# Neural-network predictions for materials that may not exist (not first-principles results)

Crystal, Functional, Conduction offset (film less substrate) [eV]
C2/m As2Te3(001) on F-43m VFeSb(110), ML-r2SCAN+rVV10 with HSE06 band edges, -0.41